Estimates, from a fitted model

Table. ML-estimated electron affinity [eV].
Al2Ag2Bi2Se3Cl8: 4.2